Estimated by a model fitted to DFT

Ti2N(110) [P42/mnm] covered by SrMg(100) [Pm-3m]
functional: ML-estimated r2SCAN+rVV10
work of separation: 2.2 J/m²

BaZrN2(001) [P4/nmm] covered by Ag3PS4(100) [Pmn21]
functional: ML-estimated r2SCAN+rVV10
work of separation: 1.12 J/m²

Ca3Ti2O7(100) [Cmc21] covered by TiSe(10-10) [P63/mmc]
functional: ML-estimated r2SCAN+rVV10
remark: this method failed a lab check: work of separation
work of separation: 0.32 J/m²

PbTiO3(110) [Pm-3m] covered by B6As(01-12) [R-3m]
functional: ML-estimated r2SCAN+rVV10
work of separation: 2.23 J/m²

Cu3Ge(001) [Pmmn] covered by ScPt3(100) [Pm-3m]
functional: ML-estimated r2SCAN+rVV10
work of separation: 3.19 J/m²

NaMgF3(101) [Pnma] covered by FePt(001) [P4/mmm]
functional: ML-estimated r2SCAN+rVV10
remark: this method failed a lab check: work of separation
work of separation: 0.91 J/m²

HfSe3(001) [P21/m] covered by Nb3Pt(100) [Pm-3n]
functional: ML-estimated r2SCAN+rVV10
remark: this method failed a lab check: work of separation
work of separation: 2.29 J/m²

P4/mbm Ta3B2(110) on Fm-3m Rh2P(110)
functional: ML-estimated r2SCAN+rVV10
work of separation: 4.43 J/m²

V2AlC(0001) [P63/mmc] covered by MoGe2(101) [Pnma]
functional: ML-estimated r2SCAN+rVV10
work of separation: 4.45 J/m²

R-3m Sr3V2O8(01-12) on P63/mmc GaS(0001)
functional: ML-estimated r2SCAN+rVV10
work of separation: 0.26 J/m²

HfB2(10-11) [P6/mmm] covered by Co(10-11) [P63/mmc]
functional: ML-estimated r2SCAN+rVV10
work of separation: 3.95 J/m²

GaAs(100) [F-43m] covered by WC(10-10) [P-6m2]
functional: ML-estimated r2SCAN+rVV10
remark: this method failed a lab check: work of separation
work of separation: 2.2 J/m²

Ti3Ge(110) [I-4] covered by Au(111) [Fm-3m]
functional: ML-estimated r2SCAN+rVV10
work of separation: 3.14 J/m²

P63/mmc Hf2S(10-12) on R-3m Th3N4(0001)
functional: ML-estimated r2SCAN+rVV10
remark: this method failed a lab check: work of separation
work of separation: 2.42 J/m²

SrNbO3(101) [Pnma] covered by MnAl(001) [P4/mmm]
functional: ML-estimated r2SCAN+rVV10
work of separation: 3.06 J/m²

MgO(100) [Fm-3m] covered by CsHgF3(100) [Pm-3m]
functional: ML-estimated r2SCAN+rVV10
work of separation: 0.98 J/m²

InPO4(011) [Cmcm] covered by MgAg(100) [Pm-3m]
functional: ML-estimated r2SCAN+rVV10
remark: this method failed a lab check: work of separation
work of separation: 2.03 J/m²

P21/m HfTe3(001) on Pnnm OsP2(010)
functional: ML-estimated r2SCAN+rVV10
remark: this method failed a lab check: work of separation
work of separation: 0.68 J/m²

P6222 NbGe2(10-10) on P21/c As2S3(010)
functional: ML-estimated r2SCAN+rVV10
remark: this method failed a lab check: work of separation
work of separation: 1.33 J/m²

BaWO4(101) [I41/a] covered by Nb3Te(110) [Pm-3n]
functional: ML-estimated r2SCAN+rVV10
remark: this method failed a lab check: work of separation
work of separation: 1.23 J/m²

TbN(100) [Fm-3m] covered by WB(112) [I41/amd]
functional: ML-estimated r2SCAN+rVV10
remark: this method failed a lab check: work of separation
work of separation: 2.34 J/m²

Cr3Si(110) [Pm-3n] covered by Cu(111) [Fm-3m]
functional: ML-estimated r2SCAN+rVV10
work of separation: 3.86 J/m²

P4/mbm Ta3B2(111) on P-3m1 CaMg2N2(10-11)
functional: ML-estimated r2SCAN+rVV10
remark: this method failed a lab check: work of separation
work of separation: 2.22 J/m²

MgCl2(0001) [P-3m1] covered by 4H SiC(0001)A
functional: ML-estimated r2SCAN+rVV10
work of separation: 0.23 J/m²

Fe4N(100) [Pm-3m] covered by Cr(100) [Im-3m]
functional: ML-estimated r2SCAN+rVV10
work of separation: 4.41 J/m²

Pa(101) [I4/mmm] covered by Co(100) [Fm-3m]
functional: ML-estimated r2SCAN+rVV10
work of separation: 5.45 J/m²

AgMg(110)–Li-terminated LiAlO2(101) (γ-LiAlO2 structure) interface
functional: ML-estimated r2SCAN+rVV10
remark: this method failed a lab check: a work of adhesion's change between two substrates
work of separation: 0.73 J/m²

TiB(210) [Pnma] covered by MoSi2(001) [I4/mmm]
functional: ML-estimated r2SCAN+rVV10
work of separation: 4.3 J/m²

Ti5Si4(101) [P41212] covered by Hf3Si2(100) [P4/mbm]
functional: ML-estimated r2SCAN+rVV10
work of separation: 3.79 J/m²

Ta5B6(010) [Cmmm] covered by Mo2B(101) [I4/mcm]
functional: ML-estimated r2SCAN+rVV10
work of separation: 5.93 J/m²

LaYO3(001) [Pnma] covered by SiSe2(010) [Ibam]
functional: ML-estimated r2SCAN+rVV10
work of separation: 0.4 J/m²

Pm-3m Mg3NF3(100) on Pnma BaH2(001)
functional: ML-estimated r2SCAN+rVV10
work of separation: 0.79 J/m²